Task: estimate the ML-r2SCAN with HSE06's shift result for amorphous Mo74Hf26 oxide (remark: a learned potential made the glass; this method failed a lab check).
Answer: estimated Tauc gap 4.02 eV

Q: What does ML-r2SCAN with HSE06's shift give for amorphous Ga48Zr31Se21 oxide (remark: a learned potential made the glass; this method failed a lab check)?
A: The estimated Tauc gap is 4.66 eV.

Q: What does ML-r2SCAN with HSE06's shift give for a-Te-Ge-Ga (16 at.% Ge and 8 at.% Ga, balance Te) (remark: a learned potential made the glass; this method failed a lab check)?
A: The estimated Tauc gap is 0.63 eV.

Task: estimate the ML-r2SCAN with HSE06's shift result for a-S-Zr (6 at.% Zr, balance S) (remark: a learned potential made the glass; this method failed a lab check).
Answer: estimated Tauc gap 2.25 eV

Task: estimate the ML-r2SCAN with HSE06's shift result for amorphous La69Si31 oxynitride with 44% N (remark: a learned potential made the glass; this method failed a lab check).
Answer: estimated Tauc gap 3.37 eV

Task: estimate the ML-r2SCAN with HSE06's shift result for a-S-Sn (11 at.% Sn, balance S) (remark: a learned potential made the glass; this method failed a lab check).
Answer: estimated Tauc gap 1.83 eV

Task: estimate the ML-r2SCAN with HSE06's shift result for amorphous Al50Si50 oxynitride with 48% N (remark: a learned potential made the glass; this method failed a lab check).
Answer: estimated Tauc gap 5.01 eV

Q: What does ML-r2SCAN with HSE06's shift give for amorphous germanium magnesium aluminum tungsten oxide (Ge0.63Mg0.2Al0.13W0.04O1.775) (remark: a learned potential made the glass; this method failed a lab check)?
A: The estimated Tauc gap is 4.44 eV.

Q: What does ML-r2SCAN with HSE06's shift give for a-Si34.8Hf2.6O38.2N24.4 (remark: a learned potential made the glass; this method failed a lab check)?
A: The estimated Tauc gap is 4.57 eV.

Q: What does ML-r2SCAN with HSE06's shift give for a-Se-Te-Sb (31 at.% Te and 29 at.% Sb, balance Se) (remark: a learned potential made the glass; this method failed a lab check)?
A: The estimated Tauc gap is 0.84 eV.

Task: estimate the ML-r2SCAN with HSE06's shift result for amorphous titanium niobium lead oxide (Ti0.72Nb0.21Pb0.07O2.035) (remark: a learned potential made the glass; this method failed a lab check).
Answer: estimated Tauc gap 3.93 eV

Q: What does ML-r2SCAN with HSE06's shift give for amorphous Ti59Y33Mg8 oxide (remark: a learned potential made the glass; this method failed a lab check)?
A: The estimated Tauc gap is 4.30 eV.

Task: estimate the ML-r2SCAN with HSE06's shift result for amorphous Sb9Ge78S13 (remark: a learned potential made the glass; this method failed a lab check).
Answer: estimated Tauc gap 0.33 eV

Q: What does ML-r2SCAN with HSE06's shift give for amorphous Si59Te41 (remark: a learned potential made the glass; this method failed a lab check)?
A: The estimated Tauc gap is 1.06 eV.

Task: estimate the ML-r2SCAN with HSE06's shift result for amorphous Ta36Ge35Ti22Zr7 oxide (remark: a learned potential made the glass; this method failed a lab check).
Answer: estimated Tauc gap 4.57 eV

Q: What does ML-r2SCAN with HSE06's shift give for amorphous hafnium aluminum silicon oxide (Hf0.48Al0.31Si0.21O1.845) (remark: a learned potential made the glass; this method failed a lab check)?
A: The estimated Tauc gap is 5.84 eV.

Task: estimate the ML-r2SCAN with HSE06's shift result for amorphous Zr81Pb19 oxide (remark: a learned potential made the glass; this method failed a lab check).
Answer: estimated Tauc gap 4.08 eV

Task: estimate the ML-r2SCAN with HSE06's shift result for amorphous Zr69Fe31 oxide (remark: a learned potential made the glass; this method failed a lab check).
Answer: estimated Tauc gap 4.34 eV

Task: estimate the ML-r2SCAN with HSE06's shift result for amorphous silicon zirconium phosphorus oxide (Si0.73Zr0.19P0.08O2.04) (remark: a learned potential made the glass; this method failed a lab check).
Answer: estimated Tauc gap 6.08 eV

Q: What does ML-r2SCAN with HSE06's shift give for a-Te-Ge-Sb (11 at.% Ge and 4 at.% Sb, balance Te) (remark: a learned potential made the glass; this method failed a lab check)?
A: The estimated Tauc gap is 0.53 eV.

Q: What does ML-r2SCAN with HSE06's shift give for a-S-Si-Se (30 at.% Si and 13 at.% Se, balance S) (remark: a learned potential made the glass; this method failed a lab check)?
A: The estimated Tauc gap is 3.11 eV.

Q: What does ML-r2SCAN with HSE06's shift give for a-Al21.9Si16.5O53N8.6 (remark: a learned potential made the glass; this method failed a lab check)?
A: The estimated Tauc gap is 5.70 eV.

Task: estimate the ML-r2SCAN with HSE06's shift result for amorphous Ni39Hf25Sc18Lu18 oxide (remark: a learned potential made the glass; this method failed a lab check).
Answer: estimated Tauc gap 4.71 eV

Q: What does ML-r2SCAN with HSE06's shift give for amorphous hafnium aluminum zirconium silicon oxide (Hf0.62Al0.13Zr0.13Si0.12O1.935) (remark: a learned potential made the glass; this method failed a lab check)?
A: The estimated Tauc gap is 5.51 eV.

Task: estimate the ML-r2SCAN with HSE06's shift result for a-Se-Sb-Mg (27 at.% Sb and 6 at.% Mg, balance Se) (remark: a learned potential made the glass; this method failed a lab check).
Answer: estimated Tauc gap 1.32 eV

Q: What does ML-r2SCAN with HSE06's shift give for amorphous B76Hf24 oxynitride with 70% N (remark: a learned potential made the glass; this method failed a lab check)?
A: The estimated Tauc gap is 3.83 eV.

Task: estimate the ML-r2SCAN with HSE06's shift result for amorphous zirconium strontium oxide (Zr0.71Sr0.29O1.71) (remark: a learned potential made the glass; this method failed a lab check).
Answer: estimated Tauc gap 5.26 eV

Task: estimate the ML-r2SCAN with HSE06's shift result for a-Hf-Y-Pb-O (cation ratio Hf:Y:Pb = 85:9:6) (remark: a learned potential made the glass; this method failed a lab check).
Answer: estimated Tauc gap 4.83 eV

Q: What does ML-r2SCAN with HSE06's shift give for amorphous aluminum silicon zirconium oxide (Al0.59Si0.23Zr0.18O1.705) (remark: a learned potential made the glass; this method failed a lab check)?
A: The estimated Tauc gap is 5.65 eV.

Q: What does ML-r2SCAN with HSE06's shift give for a-Hf16.8Ta16.1O53.7N13.4 (remark: a learned potential made the glass; this method failed a lab check)?
A: The estimated Tauc gap is 3.74 eV.

Task: estimate the ML-r2SCAN with HSE06's shift result for amorphous niobium zirconium hafnium oxide (Nb0.43Zr0.42Hf0.15O2.215) (remark: a learned potential made the glass; this method failed a lab check).
Answer: estimated Tauc gap 4.33 eV

Q: What does ML-r2SCAN with HSE06's shift give for a-Te-Ge-As (37 at.% Ge and 9 at.% As, balance Te) (remark: a learned potential made the glass; this method failed a lab check)?
A: The estimated Tauc gap is 0.45 eV.